Calculated results with some random noise added

{"formula": "silicon", "case": "nearest-neighbour pair of Al at a site normally held by Si and C at an interstitial site", "xc": "approximate HSE06", "remark": "Al_Si–C_i(+1) can rearrange into a lower defect; Al_Si–C_i can rearrange into a lower defect", "binding energy (positive if they attract) (Al_Si(-1) + C_i(+1) + h⁺ → Al_Si–C_i(+1)) [eV]": 1.45}
{"formula": "β-Ga2O3", "sg": "C2/m", "case": "Hf on the Ga site paired with interstitial O", "xc": "approximate HSE06", "Fermi-level-dependent binding energy at mid-gap [eV]": 0.43}
{"formula": "polar orthorhombic HfO2", "case": "Al on Hf's site next to La on Hf's site", "xc": "approximate HSE06", "remark": "the host may rearrange around Al_Hf–La_Hf(0)", "position of the 0/-2 level above the VBM [eV]": 1.36}
{"formula": "monoclinic ZrO2", "case": "complex of a carbon atom occupying an oxygen site and substitutional calcium on the zirconium sublattice", "xc": "approximate HSE06", "energy gain upon C_O(+1) + Ca_Zr(-2) → C_O–Ca_Zr(-1) [eV]": 1.03}
{"formula": "2H-AlN", "case": "Al vacancy in the first coordination shell of the H interstitial", "xc": "approximate HSE06", "thermodynamic charge transition level (-1/-2) from the valence band [eV]": 2.15}